Estimated by a model fitted to DFT

1. hexagonal SrPd5 (10-10)/cubic SrMg (111): estimated r²SCAN+rVV10 work of separation 3.5 J/m²
2. I41/amd Sn(101) on P42/mnm IrO2(101): estimated r²SCAN+rVV10 work of separation 2.5 J/m²